ML-HSE predicts that Te-S-Si-Ge glass (33 at.% S, 14 at.% Si and 4 at.% Ge, balance Te) (remark: a learned potential made the glass) has a predicted bandgap without tail states of 1.7 eV.
ML-HSE predicts that amorphous Ta54Si37Al9 oxynitride with 35% N (remark: a learned potential made the glass) has a predicted gap with tail states of 3.3 eV.
ML-r²SCAN predicts that Te35.5Y1.9O40.1N22.5 glass (remark: a learned potential made the glass) has a predicted gap with tail states of 1.8 eV.
ML-HSE gives Se-Ge-Al glass (9 at.% Ge and 3 at.% Al, balance Se) (remark: a learned potential made the glass) a predicted bandgap without tail states of 2.3 eV.
ML-HSE predicts that silicon scandium oxide glass (Si0.57Sc0.43O1.785) (remark: a learned potential made the glass) has a predicted gap with tail states of 5.6 eV.
ML-r2SCAN+D3 gives Ge-S-Te-Si glass (22 at.% S, 19 at.% Te and 18 at.% Si, balance Ge) (remark: a learned potential made the glass) a predicted bandgap without tail states of 1.3 eV.
ML-r2SCAN+D3 gives amorphous As20Te28Se52 (remark: a learned potential made the glass) a predicted bandgap without tail states of 1.3 eV.
ML-r²SCAN predicts that amorphous Al47Sc39Sb14 oxide (remark: a learned potential made the glass) has a predicted gap with tail states of 3.7 eV.